Surrogate-model predictions

At the ML-r2SCAN+rVV10 level, Fm-3m Ba2MgWO6(111) on R-3 CaPtF6(01-12) shows a work of separation of 0.85 J/m2.
According to ML-r2SCAN+rVV10, Pnma SrRuO3(010) on I-42d MgGeP2(001) (remark: this method failed a lab check: work of separation) has a work of separation of 2.39 J/m2.
At the ML-r2SCAN+rVV10 level, P4/nmm Ta2Se(001) deposited on Fm-3m platinum(100) shows a work of separation of 1.68 J/m2.
At the ML-r2SCAN+rVV10 level, Im-3m iron(111) deposited on Pm-3m VRh3(111) shows a work of separation of 4.28 J/m2.
According to ML-r2SCAN+rVV10, P63/mmc barium nickelate (11-20) deposited on I-42m Ag2BaGeS4(001) has a work of separation of 0.65 J/m2.
According to ML-r2SCAN+rVV10, Im-3m molybdenum(110) deposited on R-3m RbNdSe2(10-11) (remark: this method failed a lab check: work of separation) has a work of separation of 1.3 J/m2.
According to ML-r2SCAN+rVV10, Fm-3m zirconium dodecaboride (111) deposited on P6/mmm SrPd5(10-10) has a work of separation of 3.94 J/m2.
According to ML-r2SCAN+rVV10, nickel(111) on potassium chloride (110) (rock salt type) (remark: this method failed a lab check: a work of adhesion's change between two substrates) has a work of separation of 0.57 J/m2.
At the ML-r2SCAN+rVV10 level, Fm-3m Yb(100) on C2/m Sc2Si2O7(110) (remark: this method failed a lab check: work of separation) shows a work of separation of 0.98 J/m2.
At the ML-r2SCAN+rVV10 level, C2/m zinc pyrovanadate (021) deposited on I-42m Ag2BaGeS4(110) shows a work of separation of 0.83 J/m2.
According to ML-r2SCAN+rVV10, yttrium(0001) on alumina(01−12) (corundum structure) (remark: this method failed a lab check: a work of adhesion's change between two substrates) has a work of separation of 1.82 J/m2.
At the ML-r2SCAN+rVV10 level, Pnnm PtGe2(010) on Im-3m Ta(110) shows a work of separation of 3.52 J/m2.
At the ML-r2SCAN+rVV10 level, hafnium(0001) on Ti-terminated Ti2GaC(0001) (211 MAX type) (remark: this method has passed no lab check, and failed one on pairs that react) shows a work of separation of 4.2 J/m2.
According to ML-r2SCAN+rVV10, P63/mmc Ta4AlC3(0001) deposited on I-42d magnesium germanium phosphide (110) (remark: this method failed a lab check: work of separation) has a work of separation of 3.18 J/m2.
At the ML-r2SCAN+rVV10 level, Fm-3m lanthanum bismuthide (100) deposited on P63/mmc tungsten diboride (0001) shows a work of separation of 2.29 J/m2.
According to ML-r2SCAN+rVV10, Pm-3m NdZn(111) deposited on Pnnm tetraindium tritelluride (010) (remark: this method failed a lab check: work of separation) has a work of separation of 1.42 J/m2.
At the ML-r2SCAN+rVV10 level, P6/mmm ScB2(10-11) on Fm-3m SrS(100) (remark: this method failed a lab check: work of separation) shows a work of separation of 0.9 J/m2.
According to ML-r2SCAN+rVV10, P-3m1 titanium diselenide (0001) deposited on Cmm2 V2MoO8(010) (remark: this method failed a lab check: work of separation) has a work of separation of 0.29 J/m2.
According to ML-r2SCAN+rVV10, F-43m titanium nickel tin (110) deposited on P-4m2 AlInAs2(100) [zincblende (110)] has a work of separation of 2.52 J/m2.
At the ML-r2SCAN+rVV10 level, P4/mbm Nb3B2(111) deposited on P42/mnm titanium dioxide (101) (remark: this method failed a lab check: work of separation) shows a work of separation of 3.15 J/m2.
At the ML-r2SCAN+rVV10 level, lead(001) on Re-terminated rhenium diboride (0001) (rhenium diboride type) (remark: this method has passed no lab check, and failed one on pairs that react) shows a work of separation of 2.41 J/m2.
According to ML-r2SCAN+rVV10, Pm-3m PrCd(100) on P63/mmc Mg(10-10) has a work of separation of 1.53 J/m2.
At the ML-r2SCAN+rVV10 level, I4/mmm Bi2O2Se(103) on Fm-3m Li2O(111) shows a work of separation of 0.52 J/m2.
At the ML-r2SCAN+rVV10 level, P4/nmm calcium hydride iodide (001) deposited on I-42d zinc silicon arsenide (100) shows a work of separation of 0.19 J/m2.